According to ML-r2SCAN+rVV10 with HSE06 band edges, platinum(001)/magnesium oxide (110) has an electron barrier of 3.6 eV.